# Learned estimates of DFT results for known or invented materials

ML-r²SCAN run on tetragonal Ga1 Nb1 Ni1 Rh1 in I-4m2, #119 finished: plasma frequency ωp = 1.7 eV